Surrogate-model predictions for known or invented materials

Crystal, Symmetry, Theory, Enthalpy of formation [eV/atom]
CdGd2O4, #2, ML-r2SCAN meta-GGA, -3.0
RbZrBi, #129, ML-r2SCAN meta-GGA, -0.4